Estimated by a model fitted to DFT

1. film of orthorhombic Cu<sub>2</sub>SnTe<sub>3</sub>(010) on hexagonal AlB<sub>2</sub>(10-12): ML-predicted r²SCAN+rVV10 work of separation 1.19 J/m2
2. I41/amd Mo2N(001) on Fm-3m ScS(100): ML-predicted r²SCAN+rVV10 work of separation 1.53 J/m2
3. film of L12 CuAu<sub>3</sub>(110) on tetragonal CuGaSe<sub>2</sub>(103): ML-predicted r²SCAN+rVV10 (remark: this method failed a lab check: work of separation) work of separation 1.3 J/m2
4. film of monoclinic TaS<sub>3</sub>(10-1) on hexagonal ScB<sub>2</sub>(10-11): ML-predicted r²SCAN+rVV10 work of separation 1.31 J/m2